amorphous Al52Si37Sr11 oxynitride with 24% N was studied in ML-r2SCAN (remark: a learned potential made the glass), where its predicted bandgap energy with band tails included equals 3.42 eV.

Fe(110)/1L PtS₂ was studied in ML-r²SCAN+rVV10, where its work of separation without relaxation equals 2.03 J m⁻².

triclinic YTh₃Nb₃N₁₀ (#2) was studied in ML-r2SCAN, where its compression modulus equals 176 GPa.

Within ML-r²SCAN+rVV10, amorphous Ge₁₆Sb₃₅Te₄₉ (remark: a learned potential made the glass) is found to have a Young's modulus (Y) of 23.7 GPa.